Estimates, from a fitted model

ML-estimated volume per atom [Å³]
Li₂H₂S₀.₅U₀.₅O₅: 11.11
UCu₂: 16.76
UTi₁₃P₉: 15.16